Surrogate-model predictions

According to ML-HSE, Sb on Si's site next to interstitial Li in 4H-SiC (P63mc) has a pairing energy for Sb_{Si}^{+1} + Li_{i}^{-1} ⇌ (Sb_{Si}-Li_{i})^{0} (> 0 is attractive) of 1.02 eV.

According to ML-estimated HSE, nitrogen incorporated on the oxygen sublattice neighboring calcium incorporated on the hafnium sublattice (N_{O}–Ca_{Hf}) in ferroelectric orthorhombic hafnium dioxide (remark: shallow levels aren't counted) has a trap level E_t − E_v (+2/+1) of 1.51 eV.